Rough figures, taken from calculations and perturbed at random

When Sr on Hf's site next to Ta on Hf's site in polar orthorhombic HfO2 is calculated with approximate HSE06, the binding energy (positive if they attract) (between neutral defects) is 3.99 eV.
When the Te_Si substitutional defect as a nearest neighbour of an extra F atom between lattice sites in silicon is calculated with approximate HSE06, the binding energy when E_F lies at the valence band's top is -0.23 eV.